Surrogate-model predictions

estimated HSE06 predicts that a complex of calcium substituting for indium and a Li_i interstitial in bixbyite In2O3 has a binding energy of the neutral pair of 2.55 eV.

estimated HSE06 gives one H atom in an interstitial position directly beside an interstitial Mn atom in wurtzite GaN (remark: shallow levels aren't counted) a transition level above valence band (+3/+2) of 0.76 eV.

ML-predicted HSE06 gives the As_B-Cl_N pair in h-BN [P63/mmc] (remark: shallow levels aren't counted) a 0/-1 thermodynamic level (from VBM) of 4.49 eV.

ML-predicted HSE06 predicts that interstitial Si atoms in charge state +2 in Cu2O [Pn-3m] (cuprite) has a migration barrier of 0.75 eV.

surrogate r2SCAN predicts that interstitial He atoms in Ir (fcc) has a hopping barrier for long-range diffusion of 0.44 eV.

ML-estimated HSE06 gives substitutional gallium on the silicon sublattice next to zinc on the silicon site in alpha-quartz SiO2 (remark: shallow levels aren't counted) a ε(+1/0) above the valence band maximum of 0.39 eV.

ML-predicted HSE06 gives interstitial Co beside Cu replacing a Hf atom in monoclinic HfO2 [P21/c] (remark: shallow levels aren't counted) a thermodynamic charge transition level (+1/0) from the valence band of 1.79 eV.

ML-estimated HSE06 predicts that a single C vacancy in the first coordination shell of Sn at a site normally held by C in 4H-SiC [P63mc] has a binding energy (positive if they attract) (Sn_C(0) + v_C(-1) → Sn_C–v_C(-1)) of 2.51 eV.

ML-HSE06 gives Al on Zr's site next to Be on Zr's site in monoclinic ZrO2 (remark: shallow levels aren't counted) an energy of the +2/+1 transition below the conduction band bottom of 4.72 eV.

ML-estimated r2SCAN predicts that the F_Se–V_Se complex carrying total charge +3 in zinc-blende ZnSe has an activation energy for migration of 1.5 eV.

ML-estimated HSE06 gives an extra, interstitial copper atom next to a sodium atom at an interstitial site in diamond-cubic Ge [Fd-3m] (remark: shallow levels aren't counted) a transition level below conduction band (+2/0) of 0.11 eV.

ML-predicted HSE06 predicts that a complex of Ge at a site normally held by Al and Fe on the Al sublattice at nearest-neighbour separation in α-Al2O3 [R-3c] (remark: shallow levels aren't counted) has a position of the -3/-4 level above the VBM of 8.03 eV.

estimated HSE06 predicts that a complex of substitutional bismuth on the silicon sublattice and a manganese interstitial in silicon (remark: shallow levels aren't counted) has a location of ε(+1/0) above the valence band edge of 0.83 eV.

ML-estimated HSE06 predicts that Zn substituting for Ga directly beside the W_Ga substitutional defect in zinc-blende GaSb (remark: shallow levels aren't counted) has a (0/-1) level measured from the valence band maximum of 0.72 eV.

ML-predicted r2SCAN gives the -6 state of Ca_Ge + V_Ge complex in GeO2 (rutile) a diffusion barrier of 2.48 eV.

ML-predicted HSE06 predicts that the 1NN complex of substitutional Zn on the Al site with As substituting for Al in wurtzite AlN has a binding energy of the pair in charge state +1 of 1.19 eV.

ML-predicted HSE06 predicts that the Ag_Sr-N_O pair in antiferrodistortive SrTiO3 (remark: shallow levels aren't counted) has a +2/+1 level, VBM-referenced of 1.66 eV.

ML-r2SCAN gives interstitial nitrogen diffusion in BAs [F-43m] (zinc-blende, charge +3) an activation energy for migration of 1.55 eV.

surrogate HSE06 predicts that substitutional Y on the Sn site and C occupying one O site side by side in rutile SnO2 (remark: shallow levels aren't counted) has a transition level above valence band (+3/+1) of 1.99 eV.

estimated HSE06 gives a nearest-neighbor pair of interstitial fluorine and beryllium replacing a molybdenum atom in 2H-MoS2 [P63/mmc] (remark: shallow levels aren't counted) a E(-1/-2) − E_VBM of 0.86 eV.

estimated r2SCAN gives mobile interstitial Br in charge state +1 in BeO (wurtzite) a migration barrier of 1.91 eV.

ML-predicted r2SCAN gives As substituting F and migrating via a F vacancy in the +1 charge state in fluorite CaF2 an energy barrier for diffusion (excluding formation) of 2 eV.

ML-estimated HSE06 gives the Hf_Si substitutional defect next to Zr at a site normally held by Si in beta-Si3N4 [P63/m] (remark: shallow levels aren't counted) a 0/-1 charge-state transition energy above the VBM of 4.07 eV.

ML-HSE06 gives a nearest-neighbor pair of a C atom at an interstitial site and a C atom at an interstitial site in rutile TiO2 [P42/mnm] (remark: shallow levels aren't counted) a +8/+6 ionization level above the VBM of 1.75 eV.